Estimated by a model fitted to DFT

crystal, system, method, energy gain upon C_O(+2) + Ga_Sn(-1) → C_O–Ga_Sn(+1) [eV]
rutile SnO2, C on the O sublattice immediately neighbouring one Ga atom in place of a host Sn atom, ML-HSE06, 1.75